Rough figures, taken from calculations and perturbed at random

We ran approximate HSE06 on N substituting for O adjacent to the H interstitial (N_O–H_i) in alpha-alumina (R-3c) (remark: N_O–H_i(+4) may not be converged; the host may rearrange around N_O–H_i(+4)) and found that its charge-state transition level (+4/+2) under the CBM is 7.87 eV.